Machine-learning estimates, not calculations

At the surrogate HSE06 level, the Si monovacancy with the Cr_i defect as its nearest neighbour in zinc-blende SiGe (space group F-43m) (an ordered alloy) shows a pair binding energy for a Fermi level at mid-gap of 2.04 eV.
According to estimated HSE06, a single C atom replacing Zr paired with Ta at a site normally held by Hf at nearest-neighbour distance in HfZrO4 (space group Pc) (an ordered alloy) has a fixed-charge binding energy (q = -5) of 0.77 eV.
At the estimated HSE06 level, Li at an interstitial site paired with a single Nb atom replacing Hf at nearest-neighbour distance in monoclinic HfO2 shows a binding energy (positive if they attract) (Nb_Hf(+1) + Li_i(+1) → Nb_Hf–Li_i(+2)) of -0.09 eV.
At the ML-estimated HSE06 level, the In_C substitutional defect in the first coordination shell of the Bi_C substitutional defect in diamond shows a binding energy (positive if they attract) (Bi_C(+1) + In_C(-1) → Bi_C–In_C(0)) of 1.03 eV.
According to ML-predicted HSE06, W occupying one La site and an interstitial Na atom on neighbouring sites in A-La2O3 has a reaction energy gain for W_La(-1) + Na_i(+1) → W_La–Na_i(0) of 0.51 eV.
According to ML-HSE06, Zr on Ga's site next to interstitial F in InGaZnO4 (space group P2/m) (an ordered alloy) has a binding energy for E_F pinned at the conduction band's bottom of 0.81 eV.
At the ML-HSE06 level, Ti on Si's site next to interstitial vanadium (V, which isn't a vacancy) in diamond cubic Si (space group Fd-3m) shows a binding energy (positive if they attract) (Fermi level at mid-gap) of 0.46 eV.
At the ML-HSE06 level, a complex of a P_Ti substitution and a C_i interstitial in anatase TiO2 (space group I41/amd) shows a binding energy with the Fermi level at the host's own trapped hole's level of 0.57 eV.
According to ML-HSE06, the first-neighbour pair formed by an interstitial F atom and one Ba atom in place of a host Sn atom in litharge-type SnO has a binding energy of the neutral pair of 0.46 eV.
At the ML-estimated HSE06 level, Si substituting for S adjacent to Al occupying one Mo site in 2H-MoS2 (space group P63/mmc) shows a binding energy (positive if they attract) (Al_Mo(-2) + Si_S(-1) → Al_Mo–Si_S(-3)) of -0.03 eV.
At the estimated HSE06 level, Ca on In's site next to Sc on Ga's site in In0.5Ga0.5As, with In and Ga in alternate (001) planes (the real alloy is mostly random) shows a complex binding energy with E_F at the valence band's top of -0.07 eV.
According to ML-HSE06, one P atom in place of a host Sr atom and a vacancy on the O sublattice side by side in tetragonal SrTiO3 has a fixed-charge binding energy for P_Sr(+3) + v_O(+2) → P_Sr–v_O(+5) of 0.23 eV.